Calculated results with some random noise added

| Formula | Symmetry | Case | Method | Remark | Result |
|---|---|---|---|---|---|
| wurtzite GaN | - | nearest-neighbor pair of substitutional P on the N sublattice and a Li atom occupying a Ga site | approximate HSE06 | Li_Ga–P_N(+2) can rearrange into a lower defect; Li_Ga–P_N can rearrange into a lower defect | +2/-1 ionization level above the VBM 0.95 eV |
| monoclinic HfO2 | P21/c | S_O substitutional defect adjacent to the O interstitial | approximate HSE06 | S_O–O_i(+6) has rearranged away from the named sites; S_O–O_i(+6) may not be converged; S_O–O_i(+4) has rearranged away from the named sites | thermodynamic +6/+4 level above the valence band 1.09 eV |
| Cu | Fm-3m | interstitial He, fcc | approximate r2SCAN | - | long-range migration barrier (in all three dimensions) 0.24 eV |
| β-Si3N4 | - | B_Si-Mg_Si pair | approximate HSE06 | - | energy lowering upon pairing, B_Si(-1) + Mg_Si(-2) → B_Si–Mg_Si(-3) -0.42 eV |
| TaN | P-6m2 | As hopping via vacancies, WC-type, on N's site, paired with a vacancy of N | approximate r2SCAN | - | energy barrier for diffusion (excluding formation) (within the (0 0 1) plane) 5.84 eV |
| diamond cubic Si | Fd-3m | complex of S replacing a Si atom and a C interstitial | approximate HSE06 | S_Si–C_i(0) can rearrange into a lower defect; S_Si–C_i(0) has rearranged away from the named sites; S_Si–C_i can rearrange into a lower defect | binding energy (positive if they attract) (S_Si(0) + C_i(0) → S_Si–C_i(0)) 2.78 eV |
| wurtzite AlN | - | substitutional Si on the Al site and Si at a site normally held by Al on neighbouring sites | approximate HSE06 | - | neutral complex dissociation energy 1 eV |
| cubic GaAs | - | first-neighbour pair formed by Sn at a site normally held by Ga and Ga occupying one As site | approximate HSE06 | Ga_As–Sn_Ga(-1) can rearrange into a lower defect | binding energy when E_F lies at the conduction band's bottom 0.76 eV |
| 2H-WSe2 | P63/mmc | N_Se-Ta_W complex | approximate HSE06 | - | transition level above valence band (-1/-2) 0.61 eV |
| 4H-SiC | - | Ti_Si-O_i pair | approximate HSE06 | - | 0/-2 level relative to the VBM 2.22 eV |
| rhombohedral LiTaO3 | - | interstitially diffusing W in charge state +6 | approximate r2SCAN | In r2SCAN a form with the displaced host atom further from the guest, or the host further rearranged, lies up to 0.2 eV below the lowest compact form; In r2SCAN the search met a form with two or more host atoms on other elements' sites, 3.4 eV under the path's top; The lowest form's or the saddle's largest moves, in the smaller cell and then in HSE06, add up to over 0.8 Å, so HSE06's value is less sure | hopping barrier for long-range diffusion (in all three dimensions) 4.19 eV |
| MgO | Fm-3m | Al on Mg's site next to Ga on Mg's site | approximate HSE06 | - | fixed-charge binding energy (q = 0) -0.14 eV |
| zinc-blende InP | F-43m | single C atom replacing P paired with one C atom in place of a host P atom at nearest-neighbour distance | approximate HSE06 | - | thermodynamic charge transition level (+2/-2) from the valence band 0.66 eV |
| monoclinic ZrO2 | P21/c | Ta_Zr-O_i pair | approximate HSE06 | Ta_Zr–O_i(-2) is lower with its parts further apart | transition level for -1/-2 relative to the VBM 4.71 eV |
| bixbyite Sc2O3 | - | H atom at an interstitial site in the -1 charge state | approximate r2SCAN | - | diffusion barrier (in all three dimensions) 1.36 eV |
| beta-Ga2O3 | C2/m | Sn-on-Ga substitution next to the Ga monovacancy | approximate HSE06 | Sn_Ga–v_Ga can rearrange into a lower defect; v_Ga can rearrange into a lower defect | neutral binding energy 3.65 eV |
| SnO | P4/nmm | vacancy-mediated F diffusion, tetragonal, on O's site, paired with a vacancy of O, charge +1 | approximate r2SCAN | - | migration energy (within the (0 0 1) plane) 1.27 eV |
| hafnon, HfSiO4 | - | vacancy on the Hf site | approximate HSE06 | the host may rearrange around v_Hf(+1) | depth of the +1/0 level below the CBM 6.21 eV |
| zinc-blende BAs | - | interstitial La with charge +3 | approximate r2SCAN | r2SCAN's barrier changed by -0.31 eV from the smaller supercell to the larger, so it may not be converged in the cell's size; The final single points moved r2SCAN's barrier by +0.19 eV, so it depends on the k-points, or on which electronic state a run finds | migration energy (in all three dimensions) 2.08 eV |
| BN | F-43m | substitutional C on the B site as a nearest neighbour of a single S atom replacing N | approximate HSE06 | C_B–S_N(0) can rearrange into a lower defect; C_B–S_N(-2) can rearrange into a lower defect; C_B–S_N(-2) has rearranged away from the named sites; C_B–S_N can rearrange into a lower defect | distance of the 0/-2 level below the conduction band -0.01 eV |
| 2H-WS2 | P63/mmc | nearest-neighbor pair of a hydrogen interstitial and oxygen on the sulfur site | approximate HSE06 | at or just beyond a band edge in HSE06 | position of the 0/-1 level above the VBM 1.34 eV |
| A-La2O3 | - | first-neighbour pair formed by Zr on the La sublattice and a single La vacancy | approximate HSE06 | the host may rearrange around Zr_La–v_La(-4); Zr_La–v_La(-4) may not be converged | -3/-4 level, VBM-referenced 5.59 eV |
| α-quartz SiO2 | - | extra, interstitial oxygen atom | approximate HSE06 | - | -1/-2 charge-state transition energy above the VBM 4.52 eV |
| wurtzite ZnO | - | 1NN complex of one Cu atom in place of a host Zn atom with the V_Zn defect | approximate HSE06 | - | binding energy (Fermi level at mid-gap) 0.54 eV |
| cubic CdTe | - | arsenic in place of one tellurium atom next to a V_Cd vacancy | approximate HSE06 | As_Te–v_Cd(+2) can rearrange into a lower defect; the host may rearrange around As_Te–v_Cd(-1); As_Te–v_Cd can rearrange into a lower defect | ε(+2/-1) above the valence band maximum 0.48 eV |
| anatase TiO2 | - | Al_Ti-Nb_Ti complex | approximate HSE06 | the host may rearrange around Al_Ti–Nb_Ti(+2) | position of the +2/+1 level above the VBM 0.58 eV |
| germanium | - | antimony on the germanium site next to an extra, interstitial fluorine atom | approximate HSE06 | - | binding energy for all-neutral constituents 1.12 eV |
| bixbyite In2O3 | - | nearest-neighbor pair of an extra, interstitial hydrogen atom and germanium on the indium site | approximate HSE06 | - | E_B (neutral) -0.01 eV |
| HfZrO4 | Pc | V_Hf vacancy next to an oxygen vacancy, an ordered alloy | approximate HSE06 | v_Hf–v_O(-4) may not be converged | -3/-4 ionization level above the VBM 5.33 eV |
| quartz-type GeO2 | - | P occupying one Ge site adjacent to F on the O sublattice | approximate HSE06 | F_O–P_Ge(0) has rearranged away from the named sites | binding energy (positive if they attract) (F_O(-1) + P_Ge(+1) → F_O–P_Ge(0)) 0.72 eV |
| crystalline InGaZnO4, with Ga and Zn ordered in rows | - | Hf interstitial with charge +4 | approximate r2SCAN | In r2SCAN a form with the displaced host atom further from the guest, or the host further rearranged, lies up to 0.9 eV below the lowest compact form | migration barrier (along [0 1 0]) 1.42 eV |
| cubic diamond (C) | - | Si_C substitutional defect directly beside the N-on-C substitution | approximate HSE06 | - | charge-conserving binding energy for N_C(0) + Si_C(0) → N_C–Si_C(0) 1.21 eV |